Calculated results with some random noise added

When the nearest-neighbour pair of Ba at a site normally held by Hf and a single H interstitial in m-HfO2 is calculated with approximate HSE06, the charge-conserving binding energy for Ba_Hf(-2) + H_i(+1) → Ba_Hf–H_i(-1) is 0.62 eV.